Estimates, from a fitted model

For each compound: ML-estimated band-gap energy [eV]; ML-estimated volume per atom V₀ [Å^3]
hexagonal La3YBa3O9 (P63cm): 4.85 18.3
In2SrSe2O2: 2.40 23
In0.1Ga0.9P: 2.24 21
CdIn1.7La0.3Te4: 1.17 34
FeAlMg3Cl12: 3.22 24
MgCsS3: 3.12 27
GeInSAs: 1.09 24
Ge0.25Sn0.75As4: 0.79 24
Ba2GdIn0.98B0.02Se5: 2.24 30
K3B6Cl0.97Br0.03O10: 6.90 13.0
Cu1.97Zn0.784Cd0.196Ge0.09Si0.93Se4: 2.00 22
Eu2BrN: 1.36 24
Ir0.6298Zr0.0402S2: 1.58 16.9
Pt3SrO4: 0.30 12.7
Li1.88Cu0.12S: 3.36 15.2
Eu2CaO4: 3.62 14.6
WSrBa2O6: 3.65 15.8
Li0.75Na0.25Nb6Cl19: 1.22 23
NbHoSr2O6: 3.91 14.0
Rb3Ag9As4O16: 2.27 15.8
Sm6InP3O10: 2.04 16.1
ScCa4C4N9: 3.94 13.8
TlSnCl0.12Br2.88: 2.65 33
H4Pb3C2Pr2Cl4O4: 3.38 17.0
RbSrPS4 (Pnma): 3.87 27
monoclinic Mg3K2Si2Se8 (C2): 3.16 27
Ag3ScV0.2P1.8O8: 3.17 12.4
Cd2GeRuSe6: 1.31 24
SnKP: 1.06 29
AlNa3Ba3Sb4: 0.97 34
Sr2Zn0.6Cd0.4S3: 3.20 24
KCl0.94F0.06: 8.35 30